Estimated by a model fitted to DFT

tetragonal V₅Si₃(110) on cubic PbS(110)
functional: ML-estimated r2SCAN+rVV10
remark: this method failed a lab check: work of separation
work of separation: 2.5 J/m²

Pmc21 ScAlN2(110) [wurtzite (10-10)] on Fm-3m NaBr(100)
functional: ML-estimated r2SCAN+rVV10
work of separation: 0.55 J/m²

monoclinic MoTe₂(001) on orthorhombic ScGe(111)
functional: ML-estimated r2SCAN+rVV10
work of separation: 0.71 J/m²

hexagonal Ti₃AlC₂(0001) on rhombohedral GaGeTe(0001)
functional: ML-estimated r2SCAN+rVV10
remark: this method failed a lab check: work of separation
work of separation: 1.62 J/m²

hexagonal SrAs(101̄0) on tetragonal Rb₂HgO₂(001)
functional: ML-estimated r2SCAN+rVV10
work of separation: 0.39 J/m²

hexagonal AuSn(101̄0) on hexagonal SrPd₅(101̄0)
functional: ML-estimated r2SCAN+rVV10
work of separation: 3.23 J/m²

cubic TiRu(110) on tetragonal In(001)
functional: ML-estimated r2SCAN+rVV10
work of separation: 2.74 J/m²

cubic Au(111) on cubic Fe₃O₄(100)
functional: ML-estimated r2SCAN+rVV10
work of separation: 1.59 J/m²